Estimates, from a fitted model

Columns: ML-estimated Debye temperature [kelvin]; ML-estimated bulk modulus [GPa]; ML-estimated enthalpy of formation [eV/at.]
SrGa4Re2 (P4/ncc) = 283 105 -0.27
RbTbBiTe3 = 148 25.4 -1.1
Cr2CTe = 361 117 -0.12
Li0.88Sb3O0.22N3.78 = 320 66 0.03
GePd3Pt4 = 229 230 -0.22
EuZrNi = 202 55 -0.28
Pb0.92Sn0.08Se0.8Te0.2 = 175 48.8 -0.46
Yb3Zn5 = 219 51 -0.37
Ti5Ge4 = 444 141 -0.73
Ti1.9Ge0.1CS = 722 184 -1.3
K2Pt3Se4 = 124 22.1 -0.70
ErCo2O3 = 389 141 -2.2
TbSi2Ni9.2Pd0.8 = 405 182 -0.48
Gd3Ir2 = 181 89 -0.69
DyCu1.76Ga10.24 = 303 80 -0.25
In5Ir3Y2 = 231 119 -0.56